Machine-learning estimates, not calculations

Q: What does ML-r2SCAN+rVV10 give for a Fe3O4(100)/Ti3AlN(100) stack?
A: The work of interfacial separation is 4 J/m^2.

Task: estimate the ML-r2SCAN+rVV10 result for a TiIr3(100)/TaN(10-11) (P-6m2) stack.
Answer: work of interfacial separation 5.44 J/m^2

Q: What does ML-r2SCAN+rVV10 give for F-43m InAs(110) on F-43m ScPdSb(100)?
A: The work of interfacial separation is 1.11 J/m^2.

Q: What does ML-r2SCAN+rVV10 give for an YGe(010)/TiTc(110) stack?
A: The work of interfacial separation is 3.35 J/m^2.

Q: What does ML-r2SCAN+rVV10 give for a perovskite CaSnO3(010)/FeAs2(001) stack?
A: The work of interfacial separation is 1.93 J/m^2.

Task: estimate the ML-r2SCAN+rVV10 result for a Rh(111) coating on TaC(001) (rock salt structure) (remark: this method has passed no lab check, and failed one on pairs that react).
Answer: work of separation (WoS) 3.9 J/m^2

Task: estimate the ML-r2SCAN+rVV10 result for a PtSn(10-10)/GaP(100) stack (remark: this method failed a lab check: work of separation).
Answer: work of interfacial separation 1.73 J/m^2

Task: estimate the ML-r2SCAN+rVV10 result for a MnPt(110)/Co2FeAl(110) stack.
Answer: work of interfacial separation 4 J/m^2

Task: estimate the ML-r2SCAN+rVV10 result for Im-3m Na(111) on P63/mmc GaSe(0001) (remark: this method failed a lab check: work of separation).
Answer: work of interfacial separation 0.45 J/m^2

Q: What does ML-r2SCAN+rVV10 give for a ZrIr3(100)/TiIr3(110) stack?
A: The work of interfacial separation is 5.68 J/m^2.

Task: estimate the ML-r2SCAN+rVV10 result for Ibam Ti6Ge5(010) on R-3c LaCuO3(01-12).
Answer: work of interfacial separation 5.79 J/m^2

Q: What does ML-r2SCAN+rVV10 give for a ScPd3(111)/TmIn3(111) stack?
A: The work of interfacial separation is 2.73 J/m^2.

Task: estimate the ML-r2SCAN+rVV10 result for P-3m1 NiTe2(0001) on Fd-3m HfMo2(111).
Answer: work of interfacial separation 3.11 J/m^2

Task: estimate the ML-r2SCAN+rVV10 result for a MnPt(001)/HfRu(111) stack.
Answer: work of interfacial separation 4.2 J/m^2

Q: What does ML-r2SCAN+rVV10 give for an Er2O2Se(01-11)/MnS(100) stack?
A: The work of interfacial separation is 1.01 J/m^2.

Q: What does ML-r2SCAN+rVV10 give for Li(110) on SiC(11−20) (4H structure) (remark: this method failed its lab check)?
A: The work of separation (WoS) is 2.43 J/m^2.

Task: estimate the ML-r2SCAN+rVV10 result for a Na(111)/ScAl3C3(0001) stack (remark: this method failed a lab check: work of separation).
Answer: work of interfacial separation 1.37 J/m^2

Task: estimate the ML-r2SCAN+rVV10 result for a ScSb(100)/Bi(01-12) stack.
Answer: work of interfacial separation 0.55 J/m^2

Task: estimate the ML-r2SCAN+rVV10 result for a Ru(10-10)/BeO2H2(011) stack (remark: this method failed a lab check: work of separation).
Answer: work of interfacial separation 0.83 J/m^2

Task: estimate the ML-r2SCAN+rVV10 result for an InSb(111)A/BaCO3(100) stack.
Answer: work of interfacial separation 0.45 J/m^2

Task: estimate the ML-r2SCAN+rVV10 result for a La(111) coating on BaO-terminated BaSnO3(001) (cubic perovskite structure) (remark: this method failed a lab check: a work of adhesion's change between two substrates).
Answer: work of separation (WoS) 1.21 J/m^2

Q: What does ML-r2SCAN+rVV10 give for P63/mmc Ti2AlN(10-10) on R-3m MoB2(10-11)?
A: The work of interfacial separation is 2.87 J/m^2.

Q: What does ML-r2SCAN+rVV10 give for a CuSe2(101)/IrO2(110) stack?
A: The work of interfacial separation is 1.63 J/m^2.

Task: estimate the ML-r2SCAN+rVV10 result for Fm-3m LaSb(100) on P6/mmm HfB2(0001).
Answer: work of interfacial separation 2.58 J/m^2